Surrogate-model predictions

film of cubic Ca (100) on tetragonal BaTiO3 (110) / ML-r2SCAN+rVV10 (remark: this method failed a lab check: work of separation) / ideal work of separation (W_sep) 1.73 J m-2
film of fcc Pd (111) on 4H-CdBr2 (0001) [4H polytype] / ML-r2SCAN+rVV10 (remark: this method failed a lab check: work of separation) / ideal work of separation (W_sep) 0.5 J m-2
film of orthorhombic ZrGe2 (001) on C49 ZrSi2 (001) / ML-r2SCAN+rVV10 / ideal work of separation (W_sep) 3.23 J m-2
film of orthorhombic YGe3 (001) on monoclinic SrAl4O7 (110) / ML-r2SCAN+rVV10 (remark: this method failed a lab check: work of separation) / ideal work of separation (W_sep) 1.62 J m-2
Pm-3m CsPbF3(110) on I4/mmm Na2HgO2(001) / ML-r2SCAN+rVV10 / ideal work of separation (W_sep) 0.28 J m-2
film of hexagonal NdGa2 (10-11) on tetragonal BaSe3 (100) / ML-r2SCAN+rVV10 (remark: this method failed a lab check: work of separation) / ideal work of separation (W_sep) 2.01 J m-2
film of tetragonal Si3Ge (210) [diamond structure (310)] on orthorhombic FeP2 (101) / ML-r2SCAN+rVV10 / ideal work of separation (W_sep) 2.32 J m-2
Cr(110) on MoN(0001) (δ-MoN structure) / ML-r2SCAN+rVV10 (remark: this method has passed no lab check, and failed one on pairs that react) / separation work 4.58 J m-2
film of hexagonal Re (10-10) on tetragonal FePt (101) / ML-r2SCAN+rVV10 / ideal work of separation (W_sep) 4.77 J m-2
film of hexagonal Zr (10-10) on fluorite-type NiSi2 (111) / ML-r2SCAN+rVV10 / ideal work of separation (W_sep) 3.66 J m-2
film of C15 PrMg2 (110) on cubic RuAl (100) / ML-r2SCAN+rVV10 / ideal work of separation (W_sep) 4.37 J m-2
film of tetragonal GeO2 (100) on rhombohedral Ca2PI (10-14) / ML-r2SCAN+rVV10 / ideal work of separation (W_sep) 1.04 J m-2
film of tetragonal Hf2Si (211) on cubic MgAu (111) / ML-r2SCAN+rVV10 / ideal work of separation (W_sep) 2.64 J m-2
Tl (0001) deposited on Li2O (110) (antifluorite type) / ML-r2SCAN+rVV10 (remark: this method failed a lab check: a work of adhesion's change between two substrates) / separation work 0.53 J m-2
film of hexagonal Ti (10-10) on orthorhombic BaZnOS (010) / ML-r2SCAN+rVV10 (remark: this method failed a lab check: work of separation) / ideal work of separation (W_sep) 1.33 J m-2
film of bcc Li (110) on Mn5Si3-type Y5Si3 (0001) / ML-r2SCAN+rVV10 / ideal work of separation (W_sep) 1.49 J m-2
P42/mnm MnF2(100) on Pnma YScO3(001) / ML-r2SCAN+rVV10 / ideal work of separation (W_sep) 1.77 J m-2
CuZn(110) on Ti-ended Ti3AlC2(0001) (312 MAX structure) / ML-r2SCAN+rVV10 (remark: this method has passed no lab check, and failed one on pairs that react) / separation work 3.8 J m-2
film of hexagonal Hf3Al3C5 (0001) on tetragonal CdSnAs2 (110) / ML-r2SCAN+rVV10 (remark: this method failed a lab check: work of separation) / ideal work of separation (W_sep) 1.92 J m-2
Immm K2PtS2(011) on Pmn21 Cu2ZnSiS4(010) / ML-r2SCAN+rVV10 / ideal work of separation (W_sep) 0.46 J m-2
film of tetragonal AuI (001) on rhombohedral Cs2O (0001) / ML-r2SCAN+rVV10 / ideal work of separation (W_sep) 0.31 J m-2
film of cubic RbCaF3 (110) on rhombohedral TlSbTe2 (10-14) / ML-r2SCAN+rVV10 / ideal work of separation (W_sep) 0.38 J m-2
Fd-3m LaNi2(100) on Fm-3m Au(110) / ML-r2SCAN+rVV10 / ideal work of separation (W_sep) 3.08 J m-2
film of γ-Bi2MoO6 (100) on cubic NaCl (100) / ML-r2SCAN+rVV10 / ideal work of separation (W_sep) 0.47 J m-2
film of fcc Pt (111) on L12 VIr3 (100) / ML-r2SCAN+rVV10 / ideal work of separation (W_sep) 5.73 J m-2
film of monoclinic NbAs2 (20-1) on 1T-PdTe2 (0001) / ML-r2SCAN+rVV10 / ideal work of separation (W_sep) 0.96 J m-2
film of bcc Nb (100) on tetragonal Hf3Te2 (001) / ML-r2SCAN+rVV10 / ideal work of separation (W_sep) 1.6 J m-2
film of tetragonal NiSi3P4 (102) on tetragonal Zr3GeO8 (001) / ML-r2SCAN+rVV10 / ideal work of separation (W_sep) 0.83 J m-2
Sr(001) on TaSi2(0001) (C40 structure) / ML-r2SCAN+rVV10 (remark: this method has passed no lab check, and failed one on pairs that react) / separation work 1.87 J m-2
Pm-3m MgPd(100) on I41/amd ZrSiO4(110) / ML-r2SCAN+rVV10 (remark: this method failed a lab check: work of separation) / ideal work of separation (W_sep) 1.39 J m-2
film of antifluorite Ir2P (111) on orthorhombic Ta3N5 (001) / ML-r2SCAN+rVV10 (remark: this method failed a lab check: work of separation) / ideal work of separation (W_sep) 2.18 J m-2
film of cubic Co2MnSi (211) on hexagonal NbN (10-11) / ML-r2SCAN+rVV10 / ideal work of separation (W_sep) 3.59 J m-2